Estimated by a model fitted to DFT

Formula, Space group, Case, Theory, Result
HfZrO4, Pc, "Li_Zr-Y_Hf pair, an ordered alloy", ML-HSE06, binding energy in the neutral charge state 1.18 eV
α-quartz SiO2, P3221, 1NN complex of an empty O lattice site with Sb substituting for Si, ML-estimated HSE06, neutral binding energy 2.5 eV